These calculated values have been blurred a little, so none is exact

compound	space group	system	functional	remark	result
wurtzite GaN	P63mc	Al on Ga's site next to a vacancy of N	approximate HSE06	-	+3/+1 level relative to the VBM 0.46 eV
HfZrO4	Pc	N_O-W_Hf complex, an ordered alloy	approximate HSE06	N_O–W_Hf(+5) may not be converged; a level of N_O–W_Hf may be missing	energy lowering upon pairing, N_O(+3) + W_Hf(+2) → N_O–W_Hf(+5) -0.31 eV